1. SbCo4Al3 (No. 139): ML-DFT (r2SCAN) θ_D 537 K
2. AlMn6Cr5 (No. 65): ML-DFT (r2SCAN) θ_D 442 K